Estimated by a model fitted to DFT

Within ML-predicted r2SCAN+rVV10, the Co2MnSn(100)/MgAu(100) interface is found to have a work of separation of 2.98 J/m^2. TiAl(101) on NiGe(210) was studied in ML-predicted r2SCAN+rVV10 (remark: this method has passed no lab check, and failed one on pairs that react), where its work of separation equals 2.81 J/m^2. Within ML-predicted r2SCAN+rVV10, the hexagonal Co(10-10)/Ca3BN3(110) interface (remark: this method failed a lab check: work of separation) is found to have a work of separation of 1.87 J/m^2. Within ML-predicted r2SCAN+rVV10, the KErTe2(10-14)/BeO2H2(001) interface is found to have a work of separation of 0.77 J/m^2. Fd-3m LiGa(110) on I4/mmm MoSi2(101) was studied in ML-predicted r2SCAN+rVV10, where its work of separation equals 2.04 J/m^2. the Nb3Sn(110)/CaTiO3(100) interface was studied in ML-predicted r2SCAN+rVV10 (remark: this method failed a lab check: work of separation), where its work of separation equals 2.58 J/m^2. Fm-3m MgO(100) on I4/mmm Sr4As2O(001) was studied in ML-predicted r2SCAN+rVV10, where its work of separation equals 0.56 J/m^2. the Ta2GaC(0001)/NaBr(100) interface was studied in ML-predicted r2SCAN+rVV10 (remark: this method failed a lab check: work of separation), where its work of separation equals 0.48 J/m^2. Within ML-predicted r2SCAN+rVV10, the Ru2B3(10-10)/RbO(001) interface (remark: this method failed a lab check: work of separation) is found to have a work of separation of 0.51 J/m^2. Within ML-predicted r2SCAN+rVV10, the bcc W(110)/BaCl2(100) interface (remark: this method failed a lab check: work of separation) is found to have a work of separation of 0.77 J/m^2. the BiTi8O7(010)/NdMg2(111) interface was studied in ML-predicted r2SCAN+rVV10, where its work of separation equals 1.88 J/m^2. Pm-3m Ti3AlC(110) on Fm-3m HoTe(100) was studied in ML-predicted r2SCAN+rVV10, where its work of separation equals 2.28 J/m^2. the TaB2(10-12)/RbCl(110) interface was studied in ML-predicted r2SCAN+rVV10 (remark: this method failed a lab check: work of separation), where its work of separation equals 0.96 J/m^2. Within ML-predicted r2SCAN+rVV10, the YPt2(111)/MgAl2C2(0001) interface (remark: this method failed a lab check: work of separation) is found to have a work of separation of 2.56 J/m^2. I4/mmm Pt2Si(101) on P-3m1 ThCu2P2(10-11) was studied in ML-predicted r2SCAN+rVV10 (remark: this method failed a lab check: work of separation), where its work of separation equals 2.05 J/m^2. Within ML-predicted r2SCAN+rVV10, the HfB2(0001)/Pd2Si(0001) interface is found to have a work of separation of 4.69 J/m^2. the SiTe2(0001)/PbTe(100) interface was studied in ML-predicted r2SCAN+rVV10 (remark: this method failed a lab check: work of separation), where its work of separation equals 0.38 J/m^2. the SrWO4(112)/YF3(101) interface was studied in ML-predicted r2SCAN+rVV10, where its work of separation equals 1.18 J/m^2. Within ML-predicted r2SCAN+rVV10, the Zr3Ge(100)/NbRh3(100) interface is found to have a work of separation of 4.58 J/m^2. Within ML-predicted r2SCAN+rVV10, the HgIn(11-20)/Ca2AsI(10-14) interface (remark: this method failed a lab check: work of separation) is found to have a work of separation of 0.72 J/m^2. the RbBr(100)/Gd2Ti2O7(100) interface was studied in ML-predicted r2SCAN+rVV10, where its work of separation equals 0.67 J/m^2. the ScPt3(100)/BaBr2(001) interface was studied in ML-predicted r2SCAN+rVV10 (remark: this method failed a lab check: work of separation), where its work of separation equals 0.79 J/m^2. Within ML-predicted r2SCAN+rVV10, the W2C(101)/Rh(110) interface is found to have a work of separation of 5.38 J/m^2. Within ML-predicted r2SCAN+rVV10, the Ta2Te3(20-1)/ZnGeP2(100) interface (remark: this method failed a lab check: work of separation) is found to have a work of separation of 0.31 J/m^2. the MgTe2(110)/CaIn2P2(0001) interface was studied in ML-predicted r2SCAN+rVV10, where its work of separation equals 1.17 J/m^2. the LuRh2(100)/Cu2ZnSnS4(001) interface was studied in ML-predicted r2SCAN+rVV10 (remark: this method failed a lab check: work of separation), where its work of separation equals 2.98 J/m^2. Within ML-predicted r2SCAN+rVV10, the WN(10-10)/LaCd(111) interface is found to have a work of separation of 2.15 J/m^2. Fd-3m ZrW2(111) on P42/mnm ZnSb2O6(101) was studied in ML-predicted r2SCAN+rVV10 (remark: this method failed a lab check: work of separation), where its work of separation equals 4.33 J/m^2. the Li2O(111)/ZnTe(100) interface was studied in ML-predicted r2SCAN+rVV10, where its work of separation equals 0.51 J/m^2. the NaRhO2(0001)/CrBr3(0001) interface was studied in ML-predicted r2SCAN+rVV10, where its work of separation equals 0.56 J/m^2. Within ML-predicted r2SCAN+rVV10, Pnma BaCl2(001) on R-3m NaInSe2(01-12) is found to have a work of separation of 0.37 J/m^2. Within ML-predicted r2SCAN+rVV10, Pm-3m ZrRu(110) on P4/mmm MnPd(101) is found to have a work of separation of 3.62 J/m^2.